* WYN3 (R3m): ML-r2SCAN estimated least direct gap 1.89 eV
* PdSe2O7 (Pa-3): ML-r2SCAN estimated least direct gap 1.36 eV
* SnNiMgO4 (P21/c): ML-r²SCAN+U estimated least direct gap 2.43 eV
* Cu2Fr3I5 (Pnma): ML-r²SCAN+rVV10 estimated least direct gap 2.63 eV
* Sc10As4S25 (I-4): ML-r²SCAN+U estimated least direct gap 1.45 eV
* W2TlMgCaNaO10 (C2/m): ML-HSE06 estimated least direct gap 4.12 eV
* Co3Na3BaSiO8 (R-3m): ML-HSE06 estimated least direct gap 3.55 eV
* Sr6Fe2Co3O14 (P-1): ML-r²SCAN+U estimated least direct gap 0.73 eV
* VLiFr2Cl6 (Fm-3m): ML-r²SCAN+U+rVV10 estimated least direct gap 1.51 eV
* RuCs4O4 (C2/m): ML-r2SCAN estimated least direct gap 0.78 eV
* ReIn6O12 (R-3): ML-HSE06 estimated least direct gap 1.66 eV
* TeS2 (C2): ML-r²SCAN+rVV10 estimated least direct gap 1.61 eV
* NiCa4O5 (C2/m): ML-r²SCAN+U estimated least direct gap 3.77 eV
* NbLaSr2O6 (Pc): ML-r2SCAN estimated least direct gap 4.04 eV
* Gd6PbSr3Se13 (P21/m): ML-r²SCAN+rVV10 estimated least direct gap 1.84 eV
* Sc3NBr4 (Fmm2): ML-r²SCAN+rVV10 estimated least direct gap 0.43 eV
* Zn4TeO3 (Pmm2): ML-HSE06+D3 estimated least direct gap 1.14 eV
* MgV3O6 (P1): ML-HSE06 estimated least direct gap 1.88 eV
* Hf8Gd8O27 (P-4m2): ML-r2SCAN estimated least direct gap 0.99 eV
* TiSb(TaO4)3 (R-3): ML-r²SCAN+U+rVV10 estimated least direct gap 3.49 eV
* HfYNaS4 (C2): ML-r2SCAN estimated least direct gap 2.23 eV
* CsH15C11S2O5 (P-1): ML-r²SCAN+rVV10 estimated least direct gap 3.22 eV
* Sr2Cs2S3 (Amm2): ML-rev-vdW-DF2 estimated least direct gap 2.29 eV
* HfLaSiO5 (P-1): ML-r²SCAN+U estimated least direct gap 1.99 eV